Machine-learning estimates, not calculations

Crystal; Method; Remark; Result
Ca(111) on TiSi(001) (FeB structure); ML-r2SCAN+rVV10; this method has passed no lab check, and failed one on pairs that react; interface separation energy 1.78 J/m²
Cu2ZnGeS4(110) (I-42m)/ZrSe3(001) (P2_1/m); ML-r2SCAN+rVV10; -; work of separation per unit area 0.3 J/m²
CaIn2P2(0001) (P6_3/mmc)/Ag2BaSnS4(010) (I222); ML-r2SCAN+rVV10; -; work of separation per unit area 1.21 J/m²
film of Ag(001) on B-terminated aluminium diboride-structured TiB2(0001); ML-r2SCAN+rVV10; this method has passed no lab check, and failed one on pairs that react; interface separation energy 2.82 J/m²
film of Ca(001) on ilmenite-structured ZnTiO3(0001); ML-r2SCAN+rVV10; this method failed a lab check: a work of adhesion's change between two substrates; interface separation energy 2.13 J/m²
Rh(110) (Fm-3m)/SbI3(01-12) (R-3); ML-r2SCAN+rVV10; this method failed a lab check: work of separation; work of separation per unit area 2.05 J/m²
CrN(100) (Fm-3m)/ScF3(110) (Pm-3m); ML-r2SCAN+rVV10; -; work of separation per unit area 0.96 J/m²
NbN(10-11) (P-6m2)/ScGe(001) (Cmcm); ML-r2SCAN+rVV10; -; work of separation per unit area 2.55 J/m²